Crystal; Space group; System; Method; Remark; Result
La2Cu4InSn3; P-4m2; -; ML-r²SCAN; -; intraband plasma frequency 4.5 eV
CaMg₃V₄Sn₄O₂₀; Amm2; -; ML-r²SCAN+U; -; G-modulus 75 GPa
Cu₃In; Pm3̄m; (110) slab; ML-r²SCAN; -; surface energy per unit area 1.2 J m-2
Ti₄Be₂C₅; P3̄m1; (0001) slab; ML-r²SCAN; -; surface energy per unit area 1.8 J m-2
GdPdTl; P6̄2m; -; ML-r²SCAN; -; estimated E_g 0.0 eV
La3Hf12Zr12MoN32; R-3m; -; ML-r²SCAN; -; E_f -1.8 eV per atom
TiO₂(110) (P4₂/mnm) on top of BaSnO₃(100) (Pm3̄m); -; -; ML-r²SCAN+rVV10; this method failed a lab check; work of separation per unit area 1.3 J m-2
Ni(111) on SrF₂(111); -; -; ML-r²SCAN+rVV10 with HSE06 band edges; -; barrier height Φ_Bn 3.5 eV
Zr7NbZn; R3; (0001) surface; ML-r²SCAN; -; surface energy per unit area 1.7 J m-2
melt-quenched amorphous 28.6Al₂O₃·51.7HfO₂·7.5Ta₂O₅·12.2ZrO₂; -; -; ML-r²SCAN; a learned potential made the glass; low-frequency dielectric constant 15
melt-quenched amorphous 38.1Y₂O₃·21.2Al₂O₃·17.7Nb₂O₅·23ZrO₂; -; -; ML-r²SCAN+rVV10; a learned potential made the glass; mass density ρ_m 4.8 g cm⁻³
Mg₄TaH₄N₃O₁₆; P2₁/c; -; ML-r²SCAN+rVV10; -; hole effective mass 12 m₀